Machine-learning estimates for known or invented materials (not simulated directly).

According to ML-r²SCAN+rVV10, a neutral Zn vacancy in Zn3H32C15N8O22 (P21) (Zn-rich) has a formation energy of 5.53 eV.
At the ML-DFT (PBEsol) level, the neutral Al vacancy (VAl) in Al6Zr20N15 (Amm2, no. 38) (Al-rich) shows a formation energy of 1.27 eV.
According to ML-r2SCAN meta-GGA, the neutral Gd vacancy (Vac_Gd) in Gd15V5Se12S8 (I4/m, no. 87) (Gd-rich) has a formation energy of 1.69 eV.
According to ML-r2SCAN meta-GGA, a neutral Ga vacancy in Sc2Pt5Ga (Cmmm) (Ga-rich) has a formation energy of 1.92 eV.